La<sub>2</sub>CuSbS<sub>5</sub> (space group Ima2), As on the Sb site by ML-HSE06 (remark: further charges may be stable) -> transition level above valence band (0/-1) 1.66 eV
Ba2MgGe2O7 (space group P-421m), Ir on Ge's site by ML-HSE06 (remark: further charges may be stable) -> transition level above valence band (0/-1) 4.13 eV
alpha-magnesium orthogermanate, Bi on the Ge site by ML-DD-RSH-CAM (remark: further charges may be stable) -> transition level above valence band (0/-1) 5.42 eV
ordered In<sub>0.125</sub>Ga<sub>0.875</sub>N (space group Cm), Mg on the In site by ML-r2SCAN with HSE06 band edges (remark: further charges may be stable) -> transition level above valence band (0/-1) 0.27 eV
Gd<sub>6</sub>SeO<sub>12</sub> (space group R-3), vacant Gd site by ML-r2SCAN with HSE06 band edges (remark: further charges may be stable) -> transition level above valence band (0/-1) 1.52 eV
KMgP<sub>3</sub>O<sub>9</sub> (space group P-6c2), Cl on the O site by ML-r2SCAN with HSE06 band edges (remark: further charges may be stable) -> transition level above valence band (0/-1) 4.05 eV
copper antimony diselenide (CuSbSe<sub>2</sub>) (space group Pnma), Te on the Sb site by ML-r2SCAN+rVV10 with HSE06 band edges (remark: further charges may be stable) -> transition level above valence band (0/-1) 0.63 eV
barium zirconium trisulfide (BaZrS<sub>3</sub>) (space group Pnma), Ta on the Zr site by ML-r2SCAN+rVV10 with HSE06 band edges (remark: further charges may be stable) -> transition level above valence band (0/-1) 1.87 eV